Output of a DFT surrogate for real and hypothetical materials

[ML-r²SCAN+rVV10] CaGe₂Se₄ (C2/m, No. 12), T = 300 K: median heat-carrier MFP = 13.8 nm